At the ML-r²SCAN level, Li7Np7SnP2S20 [Pmn2_1] shows an effective mass of holes of 6.4 m0.